Estimated by a model fitted to DFT

HfO2 [Pca21], B on Hf's site next to interstitial N
functional: ML-predicted HSE06 hybrid DFT
remark: shallow levels aren't counted
transition level ε(+2/+4) measured from the VBM: 1.23 eV